Surrogate-model predictions

Within ML-estimated HSE06, the Mg–Co complex (Mg_Hf–Coᵢ) in m-hafnia is found to have a binding energy (positive if they attract) (Mg_Hf(-2) + Co_i(-1) → Mg_Hf–Co_i(-3)) of 0.21 eV. The C–vacancy complex (CO–VSn) in rutile tin dioxide was studied in ML-HSE06 (remark: shallow levels aren't counted), where its transition level below conduction band (+3/+2) equals 1.46 eV. The Ga–Ta complex (GaAl–TaAl) in theta-aluminum oxide was studied in ML-predicted HSE06, where its binding energy (positive if they attract) (Fermi level at the conduction band's bottom) equals 0.32 eV. The Ge–Li complex (Ge_C–Liᵢ) in cubic diamond (carbon) was studied in ML-estimated HSE06, where its binding energy (positive if they attract) (between neutral defects) equals 0.67 eV. Within estimated HSE06, the Cl–Co complex (Cl_C–Coᵢ) in beta-silicon carbide (remark: shallow levels aren't counted) is found to have a transition level above valence band (+4/+3) of 0.62 eV. The Hf–In complex (HfZr–InZr) in monoclinic zirconium dioxide (space group P2₁/c) was studied in surrogate HSE06, where its binding energy (positive if they attract) (Fermi level at the host's own trapped hole's level) equals -0.02 eV. Within ML-predicted HSE06, the C–Cu complex (Cᵢ–Cuᵢ) in Si (silicon) is found to have a binding energy (positive if they attract) (between neutral defects) of 1.4 eV. Within ML-predicted HSE06, the C–O complex (Cᵢ–Oᵢ) in bixbyite indium(III) oxide (space group Ia-3) is found to have a binding energy (positive if they attract) (C_i(+4) + O_i(0) → C_i–O_i(+4)) of 0.74 eV. Within estimated HSE06, the Li–P complex (LiSi–PSi) in α-quartz silica is found to have a binding energy (positive if they attract) (Li_Si(-1) + P_Si(+1) → Li_Si–P_Si(0)) of 2.06 eV. Fe on B's site next to interstitial H in cubic BAs (space group F-43m) was studied in ML-estimated HSE06 (remark: shallow levels aren't counted), where its transition level above valence band (+2/0) equals 0.06 eV. Nb on B's site next to interstitial Na in h-BN (space group P63/mmc) was studied in ML-estimated HSE06, where its binding energy (positive if they attract) (between neutral defects) equals 2.43 eV. The Br–Ga complex (BrS–GaMo) in 2H-molybdenum disulphide (space group P6₃/mmc) was studied in ML-estimated HSE06 (remark: shallow levels aren't counted), where its transition level above valence band (0/-1) equals 0.1 eV. Hf on Ga's site next to interstitial Be in wurtzite GaN (space group P63mc) was studied in ML-predicted HSE06 (remark: shallow levels aren't counted), where its transition level above valence band (+3/+1) equals 2.84 eV. Ca on Y's site next to La on Y's site in cubic Y2O3 (space group Ia-3) was studied in surrogate HSE06, where its binding energy (positive if they attract) (between neutral defects) equals 0.19 eV. The Ca–Si complex (CaHf–SiO) in ordered Hf₀.₅Zr₀.₅O₂ (space group Pc) (ordered mixed crystal) was studied in ML-estimated HSE06 (remark: shallow levels aren't counted), where its transition level above valence band (-3/-4) equals 3.96 eV. Within ML-estimated HSE06, the Cr–H complex (Crᵢ–Hᵢ) in cuprite (copper(I) oxide) is found to have a binding energy (positive if they attract) (Cr_i(+1) + H_i(0) → Cr_i–H_i(+1)) of 1.24 eV.